ML estimates for materials that may not exist (not simulated directly):

[ML-r2SCAN with HSE06's shift] non-crystalline Ge₀.₃₈Si₀.₀₇Sb₀.₀₇S₀.₄₈ (remark: a learned potential made the glass; this method failed a lab check): estimated Tauc optical gap = 0.9 eV
[ML-r2SCAN meta-GGA] Sr₂In₄Ni₆Pd₄Au (Pmm2, orthorhombic): compression modulus = 104 GPa
[ML-r2SCAN meta-GGA] Zr₂Si on top of F-terminated diamond (110): γ_int = -3.4 J m⁻²
[ML-r2SCAN+rVV10] Cu(111) on MgO(110) (rock salt structure) (remark: this method failed a lab check): interfacial cleavage energy = 1.7 J m⁻²
[ML-r2SCAN meta-GGA] Hf₃Ta on top of a-ZrO₂ (remark: a learned potential made the glass; this method failed a lab check): effective work function of the metal on the dielectric = 3.7 eV
[ML-r2SCAN with HSE06's shift] non-crystalline zirconium barium oxynitride (Ba/(Zr+Ba) = 0.1, N/(N+O) = 0.65) (remark: a learned potential made the glass; this method failed a lab check): estimated Tauc optical gap = 2.8 eV
[ML-r2SCAN+rVV10] Si₂OSe₃ (P4̄n2, tetragonal): estimated band gap = 2.3 eV
[ML-r2SCAN+rVV10 with HSE06 band edges] Pa-3 PtAs2(100) on Pn-3m SiC2N4(100): VBO (film relative to the substrate) = 1.6 eV